These calculated values have been blurred a little, so none is exact

Formula; Space group; System; Functional; Remark; Result
zinc-blende SiC; -; boron at a carbon site beside an Al_Si substitution; approximate HSE06; Al_Si(0) may not be converged; defect-pair binding energy for Al_Si(0) + B_C(0) → Al_Si–B_C(0) 0.81 eV
HfO2; Pca21; substitutional C on the O sublattice paired with a F atom occupying an O site; approximate HSE06; "the host may rearrange around C_O–F_O(+7); C_O–F_O(+7) may not be converged; the host may rearrange around C_O–F_O(+5); C_O–F_O(+5) may not be converged"; +7/+5 level relative to the VBM 2 eV